Crystal & Space group & Case & Method & Remark & (0/−1) thermodynamic transition level above the valence band edge [eV] \\
\hline
BeBi6O4(PO4)4 & P-1 & Be on Bi's site & ML-r²SCAN with HSE06 band edges & further charges may be stable & 1.17 \\
orthorhombic ZnCdCu$_{2}$AsS$_{6}$ & Pmn2$_{1}$, #31 & N$_{\mathrm{S}}$ center & ML-r²SCAN with HSE06 band edges & further charges may be stable & 0.29 \\